According to ML-r²SCAN+rVV10, the Rh(111)/Ta-terminated TaN(10−12) (tungsten carbide type) interface (remark: this method failed a lab check) has a work of adhesion (limited to the metal's work of cohesion) of 5.2 J/m².
According to ML-r²SCAN+rVV10, TiN(001) on MgWO4(−111) (wolframite structure) (remark: this method failed a lab check) has a work of adhesion (limited to the metal's work of cohesion) of 1.01 J/m².
At the ML-r²SCAN+rVV10 level, the Ir(001)/ζ-Fe2N-structured W2C(111) interface (remark: this method failed a lab check) shows a work of adhesion (limited to the metal's work of cohesion) of 4.85 J/m².
At the ML-r²SCAN+rVV10 level, the Fe(110)/C40-structured VSi2(0001) interface (remark: this method failed a lab check) shows a work of adhesion (limited to the metal's work of cohesion) of 4.36 J/m².
At the ML-r²SCAN+rVV10 level, Na(110) on Ti-ended Ti2SC(0001) (211 MAX structure) (remark: this method failed a lab check) shows a work of adhesion (limited to the metal's work of cohesion) of 0.53 J/m².
At the ML-r²SCAN+rVV10 level, Ca(001) on Mo-ended Mo2B(001) (CuAl2 structure) (remark: this method failed a lab check) shows a work of adhesion (limited to the metal's work of cohesion) of 1.12 J/m².
According to ML-r²SCAN+rVV10, Be(0001) on Ta2B(101) (CuAl2 structure) (remark: this method failed a lab check) has a work of adhesion (limited to the metal's work of cohesion) of 3.89 J/m².
At the ML-r²SCAN+rVV10 level, the Os(0001)/fluorite-structured SrF2(110) interface (remark: this method failed a lab check) shows a work of adhesion (limited to the metal's work of cohesion) of 0.53 J/m².
According to ML-r²SCAN+rVV10, Os(0001) on TiSi-ended Ti5Si3(0001) (Mn5Si3 structure) (remark: this method failed a lab check) has a work of adhesion (limited to the metal's work of cohesion) of 4.73 J/m².
At the ML-r²SCAN+rVV10 level, the Zn(0001)/Ti-terminated 211 MAX-structured Ti2AlC(0001) interface (remark: this method failed a lab check) shows a work of adhesion (limited to the metal's work of cohesion) of 1.14 J/m².
At the ML-r²SCAN+rVV10 level, Pt3Sn(111) on TiO2(101) (rutile structure) (remark: this method failed a lab check) shows a work of adhesion (limited to the metal's work of cohesion) of 0.88 J/m².
According to ML-r²SCAN+rVV10, the Mo(110)/rhenium trioxide-structured ReO3(110) interface (remark: this method failed a lab check) has a work of adhesion (limited to the metal's work of cohesion) of 2.71 J/m².
At the ML-r²SCAN+rVV10 level, the Os(0001)/fluorite-structured CoSi2(110) interface (remark: this method failed a lab check) shows a work of adhesion (limited to the metal's work of cohesion) of 4.66 J/m².
At the ML-r²SCAN+rVV10 level, Al3Sc(111) on ZrO2(001) (baddeleyite structure) (remark: this method failed a lab check) shows a work of adhesion (limited to the metal's work of cohesion) of 1.44 J/m².
At the ML-r²SCAN+rVV10 level, the Pd(111)/ζ-Fe2N-structured Mo2C(101) interface (remark: this method failed a lab check) shows a work of adhesion (limited to the metal's work of cohesion) of 3.82 J/m².
According to ML-r²SCAN+rVV10, Mo(110) on TiSi2(010) (C54 structure) (remark: this method failed a lab check) has a work of adhesion (limited to the metal's work of cohesion) of 4.33 J/m².
At the ML-r²SCAN+rVV10 level, the Rh(111)/orthorhombic perovskite-structured CaTiO3(100) interface (remark: this method failed a lab check) shows a work of adhesion (limited to the metal's work of cohesion) of 1.24 J/m².
At the ML-r²SCAN+rVV10 level, TiAl(101) on SnO2(100) (rutile structure) (remark: this method failed a lab check) shows a work of adhesion (limited to the metal's work of cohesion) of 3.16 J/m².
At the ML-r²SCAN+rVV10 level, the Au(001)/C-terminated ζ-Fe2N-structured W2C(110) interface (remark: this method failed a lab check) shows a work of adhesion (limited to the metal's work of cohesion) of 2.36 J/m².
At the ML-r²SCAN+rVV10 level, the CuAu(101)/zircon-structured ZrSiO4(101) interface (remark: this method failed a lab check) shows a work of adhesion (limited to the metal's work of cohesion) of 0.98 J/m².
At the ML-r²SCAN+rVV10 level, the Ga(010)/fluorite-structured NiSi2(111) interface (remark: this method failed a lab check) shows a work of adhesion (limited to the metal's work of cohesion) of 1.90 J/m².
At the ML-r²SCAN+rVV10 level, the Ta(110)/BaO-terminated cubic perovskite-structured BaSnO3(001) interface (remark: this method failed a lab check) shows a work of adhesion (limited to the metal's work of cohesion) of 1.18 J/m².
At the ML-r²SCAN+rVV10 level, Sn(100) on ZrO2(001) (baddeleyite structure) (remark: this method failed a lab check) shows a work of adhesion (limited to the metal's work of cohesion) of 0.65 J/m².
At the ML-r²SCAN+rVV10 level, the CoAl(110)/ZrO2(101) (tetragonal zirconia type) interface (remark: this method failed a lab check) shows a work of adhesion (limited to the metal's work of cohesion) of 1.33 J/m².